According to ML-r2SCAN+rVV10, Cs₃ThPu₂Se₆ (#12) has an unscreened plasma frequency of 0.66 eV.

At the ML-r2SCAN with hybrid band edges level, a Ge₀.₅Si₀.₅O₁.₂₂N₀.₅₂/single-layer MoS₂ stack (remark: a learned potential made the glass; this method failed a lab check) shows a conduction band discontinuity (Ge₀.₅Si₀.₅O₁.₂₂N₀.₅₂ relative to MoS₂) of 1.53 eV.

According to ML-r2SCAN+rVV10, the (0001) facet of Tl₄CePu₃S₈ (#166) has a specific surface energy of 0.39 J m-2.

According to ML-r2SCAN, the (100) facet of Ta₃Tl₂Ag₅Ru₃S₁₂O₆ (#65) has a workfunction of 5.20 eV.

According to ML-r2SCAN, the (0001) facet of Zr₂Ta₃C₄O (#166) has a workfunction of 4.80 eV.

According to ML-r2SCAN, an amorphous SiO₂–HfO₂ dielectric stack incorporating a layer of Ag–Tl–O with cation fractions of 50% Ag and 50% Tl (remark: a learned potential made the glass; this method failed a lab check; the HfO2 is largely crystalline) has a gate threshold voltage shift of -1.009 V.

According to ML-RPBE, the (013) surface of ScTaP (Pnma) has a DFT-RPBE adsorption energy E_ads of N of -2.58 eV.

According to ML-r2SCAN+U and HSE06, ZnCoF₄ (#14) has a static ε_r of 6.6.

According to ML-PBEsol, the (11-1) surface of Ta3CuSi5 (C2) has a workfunction of 4.57 eV.

At the ML-HSE06 level, CaRu₂PtAs₂ (#74) shows an estimated band gap of 0.00 eV.

According to ML-r2SCAN+rVV10 with HSE06 band edges, Fm-3m BaO(100) on P-3m1 Nd2O2S(01-11) (remark: 4f levels left out) has a VBO (BaO − Nd₂O₂S) of -0.21 eV.

According to ML-RPBE, the (201) surface of IrGaGe2 (Cmcm) has a DFT-RPBE adsorption energy E_ads of O of 0.24 eV.

According to ML-HSE06 + SOC, the AlₓGa₁₋ₓAs (x = 0.125)/AlAs₁₋ₓPₓ (x = 0.6875) heterojunction, pseudomorphic on GaAs(110) (remark: this method failed a lab check) has a CBO (AlAs₀.₃₁₂₅P₀.₆₈₇₅ − Al₀.₁₂₅Ga₀.₈₇₅As) of -0.20 eV.

At the ML-HSE06 level, K₄TiSiF₁₂ (#164) shows an estimated band gap of 6.69 eV.

According to ML-r2SCAN+rVV10, MnZnHgSb3As (C2/m) has an elastic shear modulus of 15.9 GPa.

At the ML-r2SCAN level, crystalline MoTaN₂ on Al₂O₃ (remark: a learned potential made the glass; this method failed a lab check) shows an effective work function of the metal on the dielectric of 4.86 eV.